Estimated by a model fitted to DFT

A complex of a single P atom replacing W and Ti at a site normally held by W at nearest-neighbour separation in 2H-WS2 was studied in ML-predicted HSE06, where its pair binding energy at total charge -3 equals -0.86 eV. Within ML-estimated HSE06, a complex of zinc substituting for gallium and interstitial chromium in CuAu-I ordered InGaAs2 (space group P-4m2) (an ordered alloy) (remark: shallow levels aren't counted) is found to have a ε(+1/0) above the valence band maximum of 0.44 eV.